Estimates for ideal, clean interfaces

* orthorhombic Y3Ge5(001)/orthorhombic CrB(010) interface: ML-estimated r²SCAN+rVV10 work of separation (WoS) 4.47 J m-2
* CsCl-type NdHg(111)/hexagonal Mo2GaC(0001) interface: ML-estimated r²SCAN+rVV10 work of separation (WoS) 3.38 J m-2
* hexagonal TaSi2(10-10)/tetragonal ZnF2(100) interface: ML-estimated r²SCAN+rVV10 (remark: this method failed a lab check: work of separation) work of separation (WoS) 1.73 J m-2
* tetragonal MnGa(001)/orthorhombic Ta3N5(001) interface: ML-estimated r²SCAN+rVV10 (remark: this method failed a lab check: work of separation) work of separation (WoS) 2.97 J m-2
* Pm-3m TmTl(110) on I-42m Ag2BaGeS4(110): ML-estimated r²SCAN+rVV10 (remark: this method failed a lab check: work of separation) work of separation (WoS) 1.78 J m-2
* cubic ScNiSb(110)/half-Heusler YNiSb(100) interface: ML-estimated r²SCAN+rVV10 work of separation (WoS) 1.8 J m-2
* Pnna GeAsSe(001) on P-1 Mg2V2O7(010): ML-estimated r²SCAN+rVV10 work of separation (WoS) 0.25 J m-2
* P-421m AgYTe2(100) on Cmcm InBr(010): ML-estimated r²SCAN+rVV10 work of separation (WoS) 0.26 J m-2
* P42/mnm MoO2(100) on Pnma BiCuS2(001): ML-estimated r²SCAN+rVV10 (remark: this method failed a lab check: work of separation) work of separation (WoS) 0.34 J m-2
* orthorhombic BiTi8O7(010)/orthorhombic Ir2Si(100) interface: ML-estimated r²SCAN+rVV10 work of separation (WoS) 3.38 J m-2
* α-Ti2Se(010)/hexagonal AuSn(10-10) interface: ML-estimated r²SCAN+rVV10 work of separation (WoS) 2.17 J m-2
* hexagonal MnBi(10-10)/cubic LaH2(111) interface: ML-estimated r²SCAN+rVV10 work of separation (WoS) 1.25 J m-2
* hexagonal MnBi(10-10)/tetragonal MgSiAs2(100) interface: ML-estimated r²SCAN+rVV10 (remark: this method failed a lab check: work of separation) work of separation (WoS) 0.96 J m-2
* cubic GaSb(110)/rhombohedral B6P(0001) interface: ML-estimated r²SCAN+rVV10 work of separation (WoS) 1.89 J m-2
* hexagonal YB2(10-10)/tetragonal CuInS2(101) interface: ML-estimated r²SCAN+rVV10 (remark: this method failed a lab check: work of separation) work of separation (WoS) 2.28 J m-2
* orthorhombic VB(010)/orthorhombic PbBr2(100) interface: ML-estimated r²SCAN+rVV10 (remark: this method failed a lab check: work of separation) work of separation (WoS) 1.2 J m-2
* B2 YAg(100)/hexagonal Ta5N6(0001) interface: ML-estimated r²SCAN+rVV10 work of separation (WoS) 2.98 J m-2
* cubic LuMg(111)/CsCl-type PrCd(111) interface: ML-estimated r²SCAN+rVV10 work of separation (WoS) 2.42 J m-2
* L12 NbRh3(100)/scheelite-type CaZnF4(001) interface: ML-estimated r²SCAN+rVV10 (remark: this method failed a lab check: work of separation) work of separation (WoS) 1.76 J m-2
* B27-TiB(001)/tetragonal NbPd3(001) interface: ML-estimated r²SCAN+rVV10 work of separation (WoS) 4.67 J m-2
* wurtzite-stannite Cu2MgSiSe4(010)/tetragonal Ag2BaGeS4(100) interface: ML-estimated r²SCAN+rVV10 work of separation (WoS) 0.47 J m-2
* trigonal TiTe2(0001)/C15 ScNi2(110) interface: ML-estimated r²SCAN+rVV10 work of separation (WoS) 2.15 J m-2
* cubic HfRu(100)/perovskite Ti3AlC(100) interface: ML-estimated r²SCAN+rVV10 work of separation (WoS) 4.41 J m-2
* TiSi2(001) (Cmcm)/orthorhombic NiGe(011) interface: ML-estimated r²SCAN+rVV10 work of separation (WoS) 2.15 J m-2